Machine-learning estimates, not calculations

1. Zn(0001) on a MgGeN2(100) substrate: surrogate r2SCAN+rVV10 (remark: this method failed a lab check: work of separation) work of separation 1.52 J/m²
2. Pt(001) on Mo5Si3(101) (W5Si3 structure): surrogate r2SCAN+rVV10 (remark: this method has passed no lab check, and failed one on pairs that react) work of separation 4.65 J/m²
3. Cu3Sn(001) on an YPd3(110) substrate: surrogate r2SCAN+rVV10 work of separation 2.76 J/m²
4. Tl(0001) on a ZrB2(10-11) substrate: surrogate r2SCAN+rVV10 work of separation 1.62 J/m²
5. WSi2(110) on a Hf5Si3(0001) substrate: surrogate r2SCAN+rVV10 work of separation 3.84 J/m²
6. Cu2MgSiSe4(110) on a Rb2PtS2(011) substrate: surrogate r2SCAN+rVV10 work of separation 0.46 J/m²
7. NiS(10-11) on a SrAg5(0001) substrate: surrogate r2SCAN+rVV10 work of separation 1.89 J/m²
8. Nb3Ge(111) on a cubic La(111) substrate: surrogate r2SCAN+rVV10 work of separation 2.83 J/m²
9. Fm-3m LiBr(100) on P-3m1 Tm2O2S(0001): surrogate r2SCAN+rVV10 work of separation 0.38 J/m²
10. WO2(100) covered by Cu3Au(111): surrogate r2SCAN+rVV10 (remark: this method has passed no lab check, and failed one on pairs that react) work of separation 1.47 J/m²
11. ThP(100) on a LiC(011) substrate: surrogate r2SCAN+rVV10 (remark: this method failed a lab check: work of separation) work of separation 0.87 J/m²
12. RuO2(101) on a Sb(0001) substrate: surrogate r2SCAN+rVV10 work of separation 0.66 J/m²